a-LaBiHfO$_x$ (La:Bi:Hf = 55:31:14) by ML-r2SCAN with HSE06's shift (remark: a learned potential made the glass; this method failed a lab check) -> estimated Tauc gap 3.53 eV
a-SiYAlO$_x$ (Si:Y:Al = 57:30:13) by ML-r2SCAN with HSE06's shift (remark: a learned potential made the glass; this method failed a lab check) -> estimated Tauc gap 6.49 eV